Rough figures, taken from calculations and perturbed at random

With approximate HSE06, we obtain for Be on Ga's site next to a vacancy of Ga in β-Ga2O3 (C2/m) (remark: Be_Ga–v_Ga(0) can rearrange into a lower defect; Be_Ga–v_Ga can rearrange into a lower defect; v_Ga(+1) can rearrange into a lower defect; the host may rearrange around v_Ga(+1); v_Ga can rearrange into a lower defect) a defect-pair binding energy for Be_Ga(-1) + v_Ga(+1) → Be_Ga–v_Ga(0) of 0.3 eV.
Calculations on a complex of Mg occupying one Al site and Ti occupying one Al site at nearest-neighbour separation in α-Al2O3 with approximate HSE06 yield a binding energy evaluated at mid-gap of 1.05 eV.
With approximate HSE06, we obtain for the Al_Hf-Ti_Hf complex in polar orthorhombic HfO2 (remark: the host may rearrange around Al_Hf–Ti_Hf(+1)) an association energy for Al_Hf(0) + Ti_Hf(+1) → Al_Hf–Ti_Hf(+1) of 0.1 eV.
Calculations on Si occupying one C site as a nearest neighbour of a single Ge atom replacing Si in 4H-SiC with approximate HSE06 (remark: Ge_Si–Si_C(0) can rearrange into a lower defect) yield a pair binding energy at total charge 0 of 0.48 eV.
Calculations on the Zn_In-Zr_In complex in bixbyite In2O3 with approximate HSE06 yield a pair binding energy (Zn_In(0) + Zr_In(+1) → Zn_In–Zr_In(+1)) of 0.19 eV.
With approximate HSE06, we obtain for a nearest-neighbor pair of magnesium in place of one aluminum atom and beryllium substituting for aluminum in wurtzite AlN a complex binding energy for total charge 0 of -0.11 eV.
Calculations on the C_Si-C_Si pair in beta-Si3N4 (P63/m) with approximate HSE06 (remark: C_Si–C_Si(-4) may not be converged) yield a charge-conserving binding energy for C_Si(-2) + C_Si(-2) → C_Si–C_Si(-4) of 1.42 eV.
Calculations on a H_i interstitial beside a Si_Ga substitution in cubic GaP with approximate HSE06 yield a binding energy (positive if they attract) (Si_Ga(+1) + H_i(+1) → Si_Ga–H_i(+2)) of -0.59 eV.
With approximate HSE06, we obtain for the nearest-neighbour configuration of N at a site normally held by S and the W_Mo substitutional defect in 2H-MoS2 (P63/mmc) a binding energy of the complex formed via N_S(-1) + W_Mo(0) → N_S–W_Mo(-1) of -0.24 eV.
Calculations on an interstitial H atom with one W atom in place of a host In atom as its nearest neighbour in crystalline InGaZnO4, with Ga and Zn ordered in rows with approximate HSE06 (remark: W_In–H_i(+4) may not be converged; W_In(+3) may not be converged) yield a reaction energy gain for W_In(+3) + H_i(+1) → W_In–H_i(+4) of -0.59 eV.
With approximate HSE06, we obtain for As on N's site next to interstitial Be in wurtzite GaN (remark: the host may rearrange around As_N–Be_i(0)) a neutral complex dissociation energy of 0.54 eV.
Calculations on the 1NN complex of Na substituting for Sr with a vacancy left by a missing Sr atom in tetragonal SrTiO3 (I4/mcm) with approximate HSE06 (remark: sensitive to the host's soft mode; the perfect host can distort, which the reference lacks; the host may rearrange around Na_Sr–v_Sr(0); the host may rearrange around v_Sr(0)) yield a binding energy for all-neutral constituents of 0.36 eV.